{"compound": "tetragonal BeCu2SiTe4(001)", "space_group": "I-42m", "system": "from the bulk band edges", "method": "ML-HSE06", "E_vac − E_VBM [eV]": 4.6}
{"compound": "cubic KSbF6 (potassium hexafluoroantimonate)", "space_group": "Fm-3m", "system": "(100) surface, from the bulk band edges", "method": "ML-HSE06", "E_vac − E_VBM [eV]": 11.3}